| crystal | theory | work function difference (film minus the substrate) [eV] |
|---|---|---|
| NbB (010) (Cmcm) on top of NbN (100) (Fm-3m) | ML-r²SCAN+rVV10 | 0.89 |
| MoO2 (010) (P2_1/c) on top of Nb (110) (Im-3m) | ML-r²SCAN+rVV10 | 1.46 |
| HfRu (111) (Pm-3m) on top of La (0001) (P6_3/mmc) | ML-r²SCAN+rVV10 | 0.87 |
| Sn (100) (I4_1/amd) on top of LiPd (0001) (P-6m2) | ML-r²SCAN+rVV10 | -0.92 |
| Fm-3m Co(100) on P6/mmm YSi2(11-20) | ML-r²SCAN+rVV10 | 0.63 |
| I4/mmm TaNi2(112) on P-6m2 WC(11-20) | ML-r²SCAN+rVV10 | -0.29 |
| Fm-3m ZrC(100) on Pm-3m ScPt3(100) | ML-r²SCAN+rVV10 | -1.09 |
| CuMnAs (001) (P4/nmm) on top of V2AlC (0001) (P6_3/mmc) | ML-r²SCAN+rVV10 | -0.12 |
| PdTe2 (0001) (P-3m1) on top of ScSe (100) (Fm-3m) | ML-r²SCAN+rVV10 | 1.81 |
| Sn (110) (I4_1/amd) on top of Pd4S (001) (P-42_1c) | ML-r²SCAN+rVV10 | -0.15 |
| ScRh3 (100) (Pm-3m) on top of W (111) (Im-3m), coincidence cell 4 | ML-r²SCAN+rVV10 | 0.67 |
| Ta2C (0001) (P-3m1) on top of Pd3Te2 (110) (Cmcm) | ML-r²SCAN+rVV10 | 0.16 |
| Ti2Se (100) (Pnnm) on top of Ta2Ni (211) (I4/mcm) | ML-r²SCAN+rVV10 | -0.52 |
| Na (110) (Im-3m) on top of TiTe2 (0001) (P-3m1) | ML-r²SCAN+rVV10 | -2.18 |
| ZrB12 (111) (Fm-3m) on top of Ti4O5 (101) (I4/m) | ML-r²SCAN+rVV10 | 2.58 |
| SrHg (100) (Pm-3m) on top of ZrSi2 (010) (Cmcm) | ML-r²SCAN+rVV10 | -1.85 |
| PdCoO2 (01-12) (R-3m) on top of NiSi (011) (Pnma) | ML-r²SCAN+rVV10 | 0.29 |
| TaB (111) (Cmcm) on top of Co2FeAl (110) (Fm-3m), coincidence cell 2 | ML-r²SCAN+rVV10 | -0.38 |
| TaO2 (100) (P4_2/mnm) on top of ZrSiS (001) (P4/nmm) | ML-r²SCAN+rVV10 | -0.17 |
| I-4 Ni3P(100) on Fm-3m Fe3Al(100) | ML-r²SCAN+rVV10 | 0.76 |
| Fe3Al2Si4 (010) (Cmcm) on top of TaN (100) (Fm-3m) | ML-r²SCAN+rVV10 | 1.04 |
| CoSi (100) (P2_13) on top of FeNi3 (110) (Pm-3m) | ML-r²SCAN+rVV10 | 0.25 |
| I4/mmm In(101) on Fd-3m YRh2(111) | ML-r²SCAN+rVV10 | 0.48 |
| TaN (10-10) (P-6m2) on top of Ni2B (110) (I4/mcm), coincidence cell 2 | ML-r²SCAN+rVV10 | 0.73 |